Estimates, from a fitted model

ML-estimated average volume per atom [Å³]
Gd4Hf2InGe3.7Si0.3 22.3
PrNi5Sn0.4Al0.6 14.29
Tl3CrO6H6 12.89
Mn2Ge5Mo3O18 12.36
FeTa2AlO8 11.52
DySi2Te3 (space group P6/mmm) 28.2
Bi2NbTa6RbO21 13.29
Ag3Ta3H9Cl4O4 14.04
AlGeP3 18.47
Ce6B2N3Br3 21.1
VCuLiMnO5 11.29
Re3Nd2B7 11.77
Li9Si4 15.62
CdKAs 27.7
YKAs2O7 15.52
BaH2SeO5 13.19
CuAsO3F 12.93
YKS2O8 13.39
YSi3 17.66
IrCdCa3O6 12.72
C8H2Br4Na2O6Mn 17.36
CoF5Ga 11.96
AgInCd2Se4 27.7
PrBa4B3O10 15.57
V4Ta2Cl10O 20.7
VBa2Li3P4 21.9
Li0.95Zn0.06Ge1.94Ga0.05N3 11.27
La21Fe8In7C12 22.9
Sr2Gd3B2N3 17.77
W4Ga43Yb6 18.14
In13Rb3 30.8
EuGeHgS4 (space group Ama2) 24.1